The Ga_Al defect in AlAs in F-43m (in the growth that favours it most) was studied in ML-r2SCAN with HSE06 band edges (remark: further charges may be stable), where its formation energy with Fermi level in mid gap equals 0.03 eV.

The H_i defect in AgSi2P3 in Cmc21 was studied in an ML model of the study of a defect (r2SCAN+rVV10, against HSE06's band edges) (remark: further charges may be stable), where its defect's formation energy in mid-gap, under the growth that favours it equals 1.41 eV.

The O_i defect in K10O3Br4 in I4/mmm (in the growth that favours it most) was studied in ML-r2SCAN with HSE06 band edges (remark: further charges may be stable), where its formation energy with Fermi level in mid gap equals 0.57 eV.

Within ML-r2SCAN with HSE06 band edges, the Cl_O defect in Nb2Ba4O9 in P63/m (in the growth that favours it most) (remark: further charges may be stable) is found to have a formation energy with Fermi level in mid gap of 0.75 eV.

The Vac_Sr defect in SrSO4 in Cmcm (in the growth that favours it most) was studied in ML-r2SCAN with HSE06 band edges (remark: further charges may be stable), where its formation energy with Fermi level in mid gap equals -0.99 eV.

The Vac_Eu defect in CuEuNdS3 in Pnma (in the growth that favours it most) was studied in ML-r2SCAN+rVV10 with HSE06 band edges (remark: further charges may be stable), where its formation energy with Fermi level in mid gap equals 0.72 eV.

The C_i defect in Mo3Sc2O12 in Pbcn was studied in an ML model of the study of a defect (r2SCAN, against HSE06's band edges) (remark: further charges may be stable), where its defect's formation energy in mid-gap, under the growth that favours it equals 2.44 eV.

The H_i defect in Ge4Re3Te3 in Im-3m (in the growth that favours it most) was studied in ML-r2SCAN with HSE06 band edges (remark: further charges may be stable), where its formation energy with Fermi level in mid gap equals 1.32 eV.

The In_Hf defect in Ga3HfN4 in Cm (in the growth that favours it most) was studied in ML-r2SCAN with HSE06 band edges (remark: further charges may be stable), where its formation energy with Fermi level in mid gap equals 0.35 eV.

Within ML-r2SCAN with HSE06 band edges, the Eu_Ag defect in GaZn3AgS5 in P1 (in the growth that favours it most) (remark: further charges may be stable) is found to have a formation energy with Fermi level in mid gap of 1.42 eV.

Lu on Te's site in Lu2TeS2 in R-3m (in the growth that favours it most) was studied in ML-r2SCAN+rVV10 with HSE06 band edges (remark: further charges may be stable), where its formation energy with Fermi level in mid gap equals 2.73 eV.

Re on O's site in SbBO3 in C2/c (in the growth that favours it most) was studied in ML-r2SCAN with HSE06 band edges (remark: further charges may be stable), where its formation energy with Fermi level in mid gap equals 5.66 eV.

Within ML-r2SCAN with HSE06 band edges, C on H's site in C30H30O4 in P-1 (in the growth that favours it most) (remark: further charges may be stable) is found to have a formation energy with Fermi level in mid gap of 1.40 eV.

Within ML-r2SCAN with HSE06 band edges, the Bi_Pb defect in Pb2NbO8Se2I in P21 (in the growth that favours it most) (remark: further charges may be stable) is found to have a formation energy with Fermi level in mid gap of 0.17 eV.

The Ge_Zn defect in ZnAg2GeS4 in Pc (in the growth that favours it most) was studied in ML-r2SCAN with HSE06 band edges (remark: further charges may be stable), where its formation energy with Fermi level in mid gap equals 0.90 eV.

Within ML-r2SCAN with HSE06 band edges, the Eu_Ca defect in HfCaSi2O7 in C2 (in the growth that favours it most) (remark: further charges may be stable) is found to have a formation energy with Fermi level in mid gap of 0.01 eV.